Neural-network predictions for known or invented materials (not simulated directly)

* Ag6Mg3Ga2 in Cmme: ML-r²SCAN states at Fermi level 0.277 per eV per atom
* PtPdNi2Cr2Se12 in P2/m: ML-r2SCAN+rVV10 states at Fermi level 0.295 per eV per atom
* ScRh2Ta in P4/mmm: ML-r²SCAN states at Fermi level 0.72 per eV per atom
* AlTa6AsC2 in Cmcm: ML-r²SCAN states at Fermi level 0.319 per eV per atom